Surrogate-model predictions

[ML-predicted HSE06] monoclinic HfO2 (space group P21/c), Fe on Hf's site next to N on O's site: pairing energy (isolated defects minus complex) for (Fe_{Hf}-N_{O})⁴⁺ from Fe_{Hf}⁰ + N_{O}⁴⁺ = 1.66 eV